Surrogate-model predictions for known or invented materials.

Calculations on rhombohedral As₆MgO₂₄Ti₄ [R3̄] with ML-DFT (r2SCAN) yield an electron mass (in the ab plane) of 12.7 m_e.